Formula; Space group; System; Theory; Remark; Result
junction between InAsP (P content 6.25%) and In₀.₁₈₇₅Ga₀.₈₁₂₅As₀.₀₆₂₅P₀.₁₂₅Sb₀.₈₁₂₅, pseudomorphic on Al₀.₅Ga₀.₅Sb(001); -; -; ML-HSE06 + SOC; this method failed a lab check; conduction band offset of In₀.₁₈₇₅Ga₀.₈₁₂₅As₀.₀₆₂₅P₀.₁₂₅Sb₀.₈₁₂₅ with respect to InAs₀.₉₃₇₅P₀.₀₆₂₅ 0.60 eV
SbB2O3F3; C2; (30-1) surface, from the bulk band edges; ML-HSE06; -; valence band maximum below the vacuum level 8.94 eV
cubic LaH₂(111)/tetragonal ZrO₂(001) interface; -; -; ML-r2SCAN+rVV10 with HSE06 band edges; this method failed a lab check; n-SBH 0.76 eV
interface between TaCo₃ and ZnS(001); -; -; ML-r2SCAN with HSE06 band edges; this method failed a lab check; n-SBH 1.15 eV
Br1 Ge1 P1; R3m, #160; -; ML-r2SCAN+rVV10; -; bulk elastic modulus 31.5 GPa
Al7 Ba4 Hf1 O34 V7; Cm, #8; temperature: 300 K; ML-r²SCAN; -; lattice contribution to thermal conductivity in the isotopically pure limit 2.36 W/mK
monoclinic Ag₂ZnSiO₄(010) with a monoclinic ZnSiO₃(100) overlayer; -; -; ML-r2SCAN+rVV10 with HSE06 band edges; -; valence band offset of ZnSiO₃ with respect to Ag₂ZnSiO₄ -1.18 eV
tetragonal RuO₂(110)/cubic NaBr(100) interface; -; -; ML-r2SCAN+rVV10 with HSE06 band edges; this method failed a lab check; n-SBH 3.19 eV
Pd(Y) alloy at 600 K; -; -; ML-r²SCAN; -; grain boundary segregation free energy -0.44 eV
Ba2MgAg; Amm2; -; ML-r²SCAN; -; bulk elastic modulus 17.3 GPa
La2 Pd1 Rh1; P2₁/m, #11; -; ML-r²SCAN; -; bulk elastic modulus 74 GPa
Ag3 Ge3 H6 I1 S2; C2/c, #15; -; ML-r2SCAN+rVV10; -; E_form -0.05 eV atom⁻¹